Machine-learning estimates, not calculations

Calculations on the Lu_Si-S_O pair in alpha-quartz SiO2 in P3221 with estimated HSE06 (remark: shallow levels aren't counted) yield a 0/-1 level below the conduction band minimum of 4.32 eV. Calculations on Zn at a C site next to a missing Si atom in zinc-blende SiC with estimated HSE06 (remark: shallow levels aren't counted) yield a -1/-2 level below the conduction band minimum of 0.45 eV. Calculations on Ag replacing a Si atom next to Cl at a Si site in silicon with ML-estimated HSE06 (remark: shallow levels aren't counted) yield a +2/+1 thermodynamic level below the CBM of 1 eV. With ML-predicted HSE06, we obtain for the first-neighbour pair formed by a single Y atom replacing Mg and substitutional Zn on the Mg site in rock-salt MgO (remark: shallow levels aren't counted) a E_C − ε(+1/0) of 0.76 eV. Calculations on the nearest-neighbour configuration of substitutional Si on the Ge site and Y occupying one Ge site in α-quartz GeO2 with estimated HSE06 (remark: shallow levels aren't counted) yield a distance of the +1/0 level below the conduction band of 4.28 eV.